# Approximate values from a learned model for possibly hypothetical materials (not calculations)

Within ML-r²SCAN+U+rVV10, the (021) facet of orthorhombic KMoTcO₇ [Pmn2₁] is found to have a surface energy γ of 0.3 J m⁻².
Within ML-r²SCAN+rVV10 with HSE06 band edges, tetragonal Si₃Ge(112) [diamond structure (110)] covered by cubic Cu₃TaTe₄(100) is found to have a valence band lineup (film measured from the substrate) of -0.3 eV.
Within ML-r2SCAN, the (112) facet of tetragonal Au₂InAl₂Sn [P-4m2] is found to have a surface energy γ of 0.9 J m⁻².
the In₀.₉₃₇₅Al₀.₀₆₂₅As₀.₅₆₂₅P₀.₄₃₇₅–GaSb₀.₂₅As₀.₇₅ heterointerface, pseudomorphic on GaSb(001) was studied in ML-HSE06 with spin–orbit coupling (remark: this method failed a lab check), where its conduction band lineup (second layer measured from the first layer) equals 0.0 eV.
Within ML-r²SCAN with HSE06 band edges, a cesium vacancy in rhombohedral Cs₂LiCrH₆ [R-3m] (remark: further charges may be stable) is found to have an acceptor ionization energy (0/1-) of 1.7 eV.
Within ML-r2SCAN, Hf₀.₆₅Fe₀.₁₇Ti₀.₁Ta₀.₀₈ glass (remark: a learned potential made the glass) is found to have a gravimetric density of 12.8 g/cm³.
A neutral bismuth vacancy in tetragonal Mg₄Zr₈MnBi₃ [I4/mcm] (Bi-rich regime) was studied in ML-r2SCAN, where its formation enthalpy equals 3.4 eV.
tetragonal ordered Al₀.₇₅Ga₀.₂₅ZnAs₂ [P-42c] was studied in ML-r²SCAN, from the Fermi surface, where its average unscreened plasma frequency equals 3.2 eV.
Within ML-r²SCAN+rVV10, a film of hexagonal CaP(10-10) on cubic Li₃Sb(110), coincidence cell 3 (remark: this method failed a lab check) is found to have an ideal work of separation of 1.2 J m⁻².
tetragonal CsTa₂O₅F [I-4m2] was studied in ML-HSE06, where its high-frequency dielectric constant equals 3.6.
Within ML-r2SCAN, Hf2Hg2B3 [P-3m1] is found to have a bulk resistivity at room temperature of 16 μΩ cm.
Within ML-r2SCAN, trigonal Sc₁₀Zn₂Ga₃Si₃Pd₄ [P31m] is found to have a bulk modulus K of 99 GPa.
monoclinic Tl₂OsF₄Cl₂ [C2/m] was studied in ML-r²SCAN+rVV10, where its electron band mass equals 21 m_0.
Within ML-HSE06, orthorhombic NaLi₂AsO₄ [Pmn2₁] is found to have a total (electronic + ionic) dielectric constant of 5.8.
Within ML-RPBE, the (111) facet of orthorhombic Mg₂ZnP₂ [Ibca] is found to have an adsorption energy of atomic nitrogen at the GGA-RPBE level of 1.1 eV.
Within ML-r2SCAN, tetragonal AgLa₂Co₄Ge₃ [P-4m2] is found to have a bulk modulus K of 94 GPa.